Surrogate-model predictions

[ML-r²SCAN+rVV10] Immm Rb2PtS2(011) on R-3m RbNdO2(0001): work of separation per unit area = 0.62 J/m2